## rhombohedral RbGeCl3 [R3m], (11-20)-oriented surface, from the bulk band edges
ML-hybrid DFT (HSE06) results
IP: 5.54 eV

## hexagonal Ba3NiP2O9 [P63/mmc], (30-31)-oriented surface, from the bulk band edges
ML-hybrid DFT (HSE06) results
IP: 6.45 eV